These calculated values have been blurred a little, so none is exact.

What does approximate HSE06 + spin-orbit coupling give for the segregation energy from the bulk of Sb for Si in plane 2 (site 1, with 4 Si as neighbours) at a contact of amorphous Pt0.50Si0.50 on Si, sample 4? -1.3 eV.
The segregation energy from the bulk obtained with approximate r²SCAN (VASP, relaxed) for the Ge-site P impurity in the a-Ti0.33(Si,Ge)0.67 contact layer on Si0.5Ge0.5 (sample 4, site 6, coordination shell: 6 Ti, 2 Si) is -1.61 eV.
We consider a-Ti0.50(Si,Ge)0.50/Si0.5Ge0.5 contact sample #3 with Si-site P (plane 1, site #1, neighbors 1 × Ti, 1 × Ge, 2 × Si), for which the approximate r²SCAN (VASP, unrelaxed, k points: 4) segregation energy from the bulk is -1.20 eV.
Our approximate r²SCAN (Ansatz, on VASP's structure) estimate of the segregation energy from the bulk for the in-film Se-on-Si substitution with 7 Ti and 2 Si neighbours at the a-Ti0.50Si0.50-on-Si contact (site 6, wide sample 3) is -1.71 eV.
Within approximate r²SCAN (VASP, unrelaxed, k points: 8, spin orbit: False), the segregation energy from the bulk for the Sb-for-Si substitution at plane 3, site 1 (4-fold coordinated by Si) in a-Ni0.50Si0.50-on-Si contact sample 3 comes to about -0.26 eV.
The approximate r²SCAN (VASP, relaxed) data give the segregation energy from the bulk for the selenium impurity in a cavity of the amorphous Ti0.50(Si,Ge)0.50 overlayer at its contact with the Si0.5Ge0.5 substrate (site 1, neighbouring 1 Ti, 3 Ge and 3 Si, sample 19) as -2.4 eV.
For reference, the approximate r²SCAN (VASP, relaxed) segregation energy from the bulk for In for Ge in plane 2 (site 3, with 1 Ge and 3 Si as neighbours) at a contact of amorphous Ti0.33(Si,Ge)0.67 on Si0.5Ge0.5, sample 3 is -0.1 eV.
For the Sn-doped a-Ti0.62Si0.38/Si contact (sample 2, dopant on Si site 7 in the film, coordination 7 Ti + 3 Si), approximate r²SCAN (VASP, relaxed, spin orbit: False) gives the segregation energy from the bulk as about 1.15 eV.
For the segregation energy from the bulk of Si-site S at the junction of amorphous Ti0.50Si0.50 with Si (wide sample no. 1, plane 1, site no. 7, local environment: 4 Ti, 3 Si), approximate HSE06 + spin-orbit coupling yields -1.7 eV.
With approximate HSE06 + spin-orbit coupling, the segregation energy from the bulk for S for Ge in plane 4 (site 5, with 1 Ge and 3 Si as neighbours) at a contact of amorphous Ti0.50(Si,Ge)0.50 on Si0.5Ge0.5, wide sample 3 is about -1.5 eV.
The approximate HSE06 + spin-orbit coupling functional places the segregation energy from the bulk for C for Si in plane 2 (site 4, with 3 Ti and 3 Si as neighbours) at a contact of amorphous Ti0.50Si0.50 on Si, sample 14 at 0.1 eV.
Our approximate r²SCAN (VASP, relaxed) estimate of the segregation energy from the bulk for Si-site In at the junction of amorphous Ti0.50Si0.50 with Si (wide sample no. 1, plane 1, site no. 5, local environment: 3 Ti, 3 Si) is -1.29 eV.
With exchange and correlation described by approximate HSE06 + spin-orbit coupling, the segregation energy from the bulk for the Al-doped a-Ti0.50Si0.50/Si contact (sample 2, dopant on Si site 5 in the film, coordination 6 Ti + 3 Si) is -0.49 eV.
For a system consisting of the Ga-for-Si substitution at plane 2, site 1 (4-fold coordinated by Si) in a-Ti0.50Si0.50-on-Si contact sample 1, the approximate r²SCAN (VASP, relaxed) segregation energy from the bulk is -0.6 eV.
Entry for As for Si in plane 3 (site 4, with 4 Si as neighbours) at a contact of amorphous Ti0.50Si0.50 on Si, sample 26: approximate r²SCAN (Ansatz, unrelaxed, k points: 4) segregation energy from the bulk = about -0.3 eV.
Method: approximate r²SCAN (VASP, relaxed); property: segregation energy from the bulk; structure: sample 3 of Si0.5Ge0.5 contacted by amorphous Ti0.50(Si,Ge)0.50 with the Si atom at site 1 of plane 4 (adjacent to 1 Ge and 3 Si) replaced by Ga; value: about 0.07 eV.
